Properties predicted by machine learning (not simulated directly):

| compound | space group | theory | remark | κph,min [W/m-K] |
|---|---|---|---|---|
| Li₁₄Mn₂O₉ | P3̄, trigonal | ML-r2SCAN+U | - | 2.35 |
| MnPd₂Co | I4̄m2, tetragonal | ML-r2SCAN | probably metallic, and in good metals electrons carry most of the heat | 0.93 |
| La₂SiO | P4/nmm, tetragonal | ML-r2SCAN+rVV10 | probably metallic, and in good metals electrons carry most of the heat | 0.624 |
| Rh5HgSn6 | P4/mmm | ML-r2SCAN | probably metallic, and in good metals electrons carry most of the heat | 0.583 |
| CaMgNi₂Ge₂ | P3̄m1, trigonal | ML-r2SCAN | probably metallic, and in good metals electrons carry most of the heat | 0.95 |
| Ru₂Sb₃ | P4̄c2, tetragonal | ML-r2SCAN | probably metallic, and in good metals electrons carry most of the heat | 0.775 |
| La₂TiSnO₇ | Imma, orthorhombic | ML-r2SCAN | - | 1.41 |
| LiAg₂VO₄ | I4/mmm, tetragonal | ML-r2SCAN | - | 0.86 |
| C₁₂H₈Cl₂VN₄S₂ | P1̄, triclinic | ML-r2SCAN+rVV10 | - | 0.751 |
| Ta₂MgPt₄Si₃ | P4̄m2, tetragonal | ML-r2SCAN | probably metallic, and in good metals electrons carry most of the heat | 0.816 |
| UO₂(SO₄) | P2₁/c, monoclinic | ML-r2SCAN | - | 0.656 |
| Al₂NiSn₂ | C2/m, monoclinic | ML-r2SCAN | probably metallic, and in good metals electrons carry most of the heat | 0.693 |